Machine-learning estimates for real and hypothetical materials.

Sc<sub>6</sub>WO<sub>12</sub>(01-12) surface in R-3 / ML-r2SCAN / ionization potential: 6.34 eV
bilayer NbNiS3 / ML-r2SCAN+rVV10 (remark: this method failed a lab check) / work of separation: 0.355 J/m²
Zr in P6<sub>3</sub>/mmc, isolated Ru solute atom / ML-r2SCAN / heat of solution from its element: 0.43 eV
MoMnAs<sub>2</sub> in Pmc2<sub>1</sub> / ML-r2SCAN / formation energy: -0.34 eV/atom
Ca<sub>2</sub>FeNi<sub>2</sub>N<sub>2</sub> in Cmce / ML-r2SCAN / shear modulus: 51 GPa
Co2O in Amm2 / ML-r2SCAN / estimated band gap: 0.00 eV
Ti<sub>2</sub>C(111) (Fd-3m) on top of RbLaO<sub>2</sub>(0001) (R-3m) / ML-r2SCAN+rVV10 (remark: this method failed a lab check) / work of separation: 0.36 J/m²
amorphous Ge–Si–S (26 at.% Ge, 12 at.% Si and 62 at.% S) / ML-r2SCAN+D3 (remark: a learned potential made the glass) / estimated gap without tail states: 2.36 eV
Zn<sub>4</sub>Tl<sub>2</sub>As<sub>3</sub>I<sub>5</sub>(021) surface in Cmm2 / ML-r2SCAN+rVV10 / surface energy: 0.35 J/m2
AlHTe<sub>3</sub> homobilayer / ML-r2SCAN+rVV10 (remark: this method failed a lab check) / work of separation: 0.256 J/m²
In<sub>0.125</sub>Al<sub>0.875</sub>As/ZnS<sub>0.0625</sub>Se<sub>0.9375</sub> interface on GaAs(110) / ML-HSE06 with spin–orbit coupling (remark: this method failed a lab check) / hole barrier from the first layer into the second: 0.68 eV
a-Al<sub>2</sub>O<sub>3</sub> with a crystalline Nb<sub>3</sub>TaC<sub>4</sub> overlayer, interfacial oxygen 4.5 nm⁻² / ML-r2SCAN (remark: a learned potential made the glass) / unrelaxed work of separation: 2.26 J/m²
HfW<sub>2</sub>/GaP(110) Schottky junction / ML-r2SCAN with HSE06 band edges (remark: this method failed a lab check) / electron barrier: 1.04 eV
BaHgPF in P4/nmm, at 300 K / ML-r2SCAN / isotopically pure lattice thermal conductivity: 2.61 W/(m K)
MgGaAsSe in R3m, As-on-Se antisite / an ML model of the study of a defect (r2SCAN+rVV10, against HSE06's band edges, with one trapped carrier's self-interaction removed) (remark: further charges may be stable) / defect's formation energy in mid-gap, under the growth that favours it: 0.44 eV
chalcopyrite CaGeN<sub>2</sub> / ML-r2SCAN / static dielectric constant: 15.3